Approximate values from a learned model for real and hypothetical materials.

trigonal SiO₂(101̄0) contacted by δ-NbN(100) | ML-r2SCAN+rVV10 with HSE06 band edges (remark: this method failed a lab check) | Schottky barrier height for holes: 4.65 eV
SrGa2(SeO3)4 in P2/m | ML-r2SCAN+U shifted to the HSE06 gap | lowest photon energy with direct absorption coefficient α_dir ≥ 10 μm⁻¹: 5.99 eV